Estimated by a model fitted to DFT

gallium monoarsenide, Mg_Ga–Mn_Ga pair by estimated HSE06 hybrid DFT → binding energy (positive if they attract) (Mg_Ga(-1) + Mn_Ga(-1) → Mg_Ga–Mn_Ga(-2)) -0.25 eV
boron nitride (space group F-43m), Fe_i–Li_i pair by surrogate HSE06 hybrid DFT → binding energy (positive if they attract) (Fe_i(+2) + Li_i(+1) → Fe_i–Li_i(+3)) -1.02 eV
rutile germanium(IV) oxide, V_O–C_i pair by ML-estimated HSE06 hybrid DFT → binding energy (positive if they attract) (v_O(0) + C_i(+1) → v_O–C_i(+1)) 2.1 eV
baddeleyite-type hafnium(IV) oxide, I_O–Li_i pair by surrogate HSE06 hybrid DFT → binding energy (positive if they attract) (I_O(+1) + Li_i(+1) → I_O–Li_i(+2)) 0 eV